Formula & Theory & Remark & Hole barrier [eV] \\
\hline
Ba2MgWO6(110) (Fm-3m) with a NiSi(111) (Pnma) overlayer, coincidence cell 3 & ML-r2SCAN+rVV10 with HSE06 band edges & this method failed a lab check & 3.8 \\
BeS(110) (F-43m) with a HfN(100) (Fm-3m) overlayer & ML-r2SCAN+rVV10 with HSE06 band edges & this method failed a lab check & 3.0 \\
Fm-3m ErAs(100) on C2/m AlNbO4(001) & ML-r2SCAN+rVV10 with HSE06 band edges & this method failed a lab check; 4f levels left out & 4.5 \\
PbSe(111) (Fm-3m) with a Cr2AlC(0001) (P6_3/mmc) overlayer & ML-r2SCAN+rVV10 with HSE06 band edges & this method failed a lab check & 0.6 \\
Pm-3m NbIr3(111) on P63mc CdSe(11-20), fit 4 & ML-r2SCAN+rVV10 with HSE06 band edges & this method failed a lab check & 1.6 \\
Pm-3m VTc(110) on F-43m BP(110) & ML-r2SCAN+rVV10 with HSE06 band edges & this method failed a lab check & 0.9 \\
CdZnTe2(100) (P-4m2) [zincblende (110)] with a NdSb(100) (Fm-3m) overlayer & ML-r2SCAN+rVV10 with HSE06 band edges & this method failed a lab check; 4f levels left out & 0.7 \\
PbO(100) (Pbcm) with a Ti5Al2C3(0001) (R-3m) overlayer & ML-r2SCAN+rVV10 with HSE06 band edges & this method failed a lab check & 2.5 \\
MgRh2O4(100) (Fd-3m) with a CoGa3(001) (P4_2/mnm) overlayer & ML-r2SCAN+rVV10 with HSE06 band edges & this method failed a lab check & 1.4 \\
Cmcm ZrTe5(010) on F-43m BeSe(110) & ML-r2SCAN+rVV10 with HSE06 band edges & this method failed a lab check & 1.9 \\
MoO3(100) (Pnma) with a LaSb(100) (Fm-3m) overlayer & ML-r2SCAN+rVV10 with HSE06 band edges & this method failed a lab check & 3.0 \\
MoSe2(0001) (P6_3/mmc) with a ZrW2(111) (Fd-3m) overlayer, coincidence cell 2 & ML-r2SCAN+rVV10 with HSE06 band edges & this method failed a lab check & 0.8 \\
SrTe(100) (Fm-3m) with a TaSi2(10-10) (P6_422) overlayer & ML-r2SCAN+rVV10 with HSE06 band edges & this method failed a lab check & 1.5 \\
SrMoO4(101) (I4_1/a) with a ThNi2(10-10) (P6/mmm) overlayer & ML-r2SCAN+rVV10 with HSE06 band edges & this method failed a lab check & 4.7 \\
K2MgH4(001) (I4/mmm) with a W(111) (Pm-3n) overlayer, coincidence cell 2 & ML-r2SCAN+rVV10 with HSE06 band edges & this method failed a lab check & 3.7 \\
Pm-3m ZrIr3(100) on Fm-3m NaBr(100) & ML-r2SCAN+rVV10 with HSE06 band edges & this method failed a lab check & 3.9 \\